Formula & Symmetry & Case & Functional & Remark & Result \\
\hline
amorphous Hf57La31Al12 oxide & - & - & ML-r2SCAN with HSE06's shift & a learned potential made the glass; this method failed a lab check & estimated Tauc gap energy E$_T$ 5.55 eV \\
NiZn/InAlAs$_2$(110) stack & - & - & ML-DFT-r2SCAN & - & interfacial energy γ 0.92 J/m2 \\
amorphous aluminum yttrium scandium oxynitride (Y/(Al+Y+Sc) = 0.37, Sc/(Al+Y+Sc) = 0.25, N/(N+O) = 0.21) & - & - & ML-DFT-r2SCAN & a learned potential made the glass & energy of formation -2.99 eV per atom \\
Fe(110)/C49-type TiSi$_2$(010) interface & - & - & ML-r2SCAN+rVV10 & this method failed a lab check & W$_{sep}$ 3.92 J/m2 \\
PbTi$_2$O$_6$ & C2/m & Nb-on-Ti substitution & ML-DFT-HSE06 & further charges may be stable & donor level (+1/0) above E$_v$ 2.20 eV \\
amorphous Ta$_{0.68}$Hf$_{0.17}$Si$_{0.15}$O$_{2.34}$ & - & - & ML-DFT-r2SCAN & a learned potential made the glass & DC dielectric constant 14.8 \\
amorphous Si79Ni18Zn3 oxide & - & - & ML-DFT-r2SCAN & a learned potential made the glass & DC dielectric constant 4.58 \\
AcZrNbO$_6$ & P2/m & - & ML-PBE0 & - & static dielectric constant ε$_0$ 23.6 \\